None of the values below was calculated or measured; each is a machine-learned estimate of what the named method would yield. Some random noise has been added.

With exchange and correlation described by ML-r2SCAN, the bulk-to-interface segregation energy for an interstitial sodium atom at the interface between Er5Si3 (Mn5Si3 type) and Si(001) (remark: an idealized interface) is -2.1 eV.
For an interface between TaC (rock salt) and Ge(001) containing beryllium substituting for Ge (remark: an idealized interface), the ML-r2SCAN segregation energy (minimum dopant energy over interface sites minus its energy within the semiconductor) is -1.1 eV.
Evaluating the interface segregation energy (lowest-energy interface site minus semiconductor bulk site) for a single sulfur atom replacing Ge in the interfacial region of TaRh3 (relaxed from COD 1537859)/Ge(110) (remark: an idealized interface) with ML-r2SCAN gives -2.7 eV.
The table lists the ML-r2SCAN dopant segregation energy (best interface site relative to the semiconductor interior, negative if the interface is preferred) for the Al_i defect at the interface between TaV2 and Si(110) (remark: an idealized interface) as about -3.13 eV.
In the case of the Ni_i defect at the interface of a-Al2Ti2O7 on Si(001) (remark: an idealized interface; a learned potential made the glass), the best-site segregation energy from ML-r2SCAN is -0.05 eV.
Using ML-r2SCAN, we find that the interfacial dopant segregation energy for aluminum occupying one Ge site where Ta meets Ge(111) (remark: an idealized interface) is about -0.3 eV.
For magnesium on the Si sublattice at the interface that Si(111) forms with Nb3Ga (relaxed from COD 1522559) (remark: an idealized interface), the ML-r2SCAN best-site segregation energy is about -3.2 eV.
Method: ML-r2SCAN; property: segregation energy (best interface site versus semiconductor bulk, negative values favour pile-up); structure: a-Ta0.7Ga0.3O2.2 on Si(001) with interstitial oxygen at the interface (remark: an idealized interface; a learned potential made the glass); value: -0.25 eV.
With exchange and correlation described by ML-r2SCAN, the energy of segregation (dopant at the optimal interface site minus dopant in the semiconductor) for the lithium interstitial at the Hf3Ge2/Si(001) interface (remark: an idealized interface) is -0.06 eV.
Question: For the Zn/SiGe(001) heterointerface hosting the Na_i defect (remark: an idealized interface), what is the solute segregation energy (energy with the dopant at its preferred interface site less that with it in the semiconductor) in ML-r2SCAN? Answer: -2.5 eV.
For reference, the ML-r2SCAN segregation energy for interstitial fluorine at the interface of Si(111) with an overlayer of Sb (arsenic type) (remark: an idealized interface) is -1.3 eV.
Method: ML-r2SCAN; property: segregation energy per dopant atom; structure: Pt3Sn (relaxed from COD 1523555) on Ge(001) with a single phosphorus atom replacing Ge at the interface (remark: an idealized interface); value: -1.1 eV.
Next is the Li_i defect at the interface between Tl and Si(001) (remark: an idealized interface), where ML-r2SCAN puts the bulk-to-interface segregation energy at -0.5 eV.
We consider the Ni2Si/Ge(001) heterointerface hosting a substitutional aluminum atom (remark: an idealized interface), for which the ML-r2SCAN segregation energy (negative when the best interface site is more stable than a site inside the semiconductor) is -1.0 eV.
System: substitutional tin on the Si site at the Rh/SiGe(001) interface (remark: an idealized interface); functional: ML-r2SCAN; interface segregation energy (referenced to the dopant inside the semiconductor, negative if the best interface site attracts it): -0.2 eV.
